compound & method & remark & work of separation per unit area [J/m²] \\
\hline
PtCoO$_2$ (0001) (R$\bar{3}$m)/CsPbBr$_3$ (010) (Pnma) junction & ML-r2SCAN+rVV10 & this method failed a lab check & 1.88 \\
BN (0001) (P6$_3$/mmc)/Cu$_2$HgGeS$_4$ (001) (I$\bar{4}$2m) junction & ML-r2SCAN+rVV10 & this method failed a lab check & 0.36 \\
PtSn (10$\bar{1}$1) (P6$_3$/mmc)/OsAl$_2$ (001) (I4/mmm) junction & ML-r2SCAN+rVV10 & this method failed a lab check & 3.07 \\
NdOBr (001) (P4/nmm)/ZrO$_2$ (001) (P4$_2$/nmc) junction & ML-r2SCAN+rVV10 & this method failed a lab check & 0.37 \\
Pm-3m LaSn3(110) on Fm-3m TaC(100) & ML-r2SCAN+rVV10 & this method failed a lab check & 1.34 \\
P63mc BeO(10-10) on P4/nmm ThOTe(001) & ML-r2SCAN+rVV10 & this method failed a lab check & 0.27 \\
P21/c Ag2SiS3(10-1) on Cmcm ZrGe2(021) & ML-r2SCAN+rVV10 & this method failed a lab check & 0.81 \\
PtS$_2$ (0001) (P$\bar{3}$m1)/AlGa$_3$N$_4$ (010) (Cm) [wurtzite (11-20)] junction & ML-r2SCAN+rVV10 & this method failed a lab check & 0.47 \\
P42/ncm AuI(001) on Pnma Ca2Ge(100) & ML-r2SCAN+rVV10 & this method failed a lab check & 0.88 \\
MgCN$_2$ (01$\bar{1}$2) (R$\bar{3}$m)/SrTiO$_3$ (100) (Pm$\bar{3}$m) junction & ML-r2SCAN+rVV10 & this method failed a lab check & 0.94 \\
SrV$_2$O$_6$ (100) (Pnma)/SrCaSi (100) (Pnma) junction & ML-r2SCAN+rVV10 & this method failed a lab check & 1.56 \\
MgAu (110) (Pm$\bar{3}$m)/CrB$_4$ (101) (Pnnm) junction & ML-r2SCAN+rVV10 & this method failed a lab check & 2.29 \\
RuAl (110) [Pm3̄m] on a Rb₂PtCl₆ (111) [Fm3̄m] substrate & ML-r2SCAN+rVV10 & this method failed a lab check & 0.90 \\
Y$_2$SiO$_5$ (20$\bar{1}$) (C2/c)/NaMgF$_3$ (001) (Pnma) junction & ML-r2SCAN+rVV10 & this method failed a lab check & 1.30 \\
LaS (100) (Fm$\bar{3}$m)/La (0001) (P6$_3$/mmc) junction & ML-r2SCAN+rVV10 & this method failed a lab check & 1.29 \\
TiC (100) (Fm$\bar{3}$m)/BaSnO$_3$ (110) (Pm$\bar{3}$m) junction & ML-r2SCAN+rVV10 & this method failed a lab check & 1.34 \\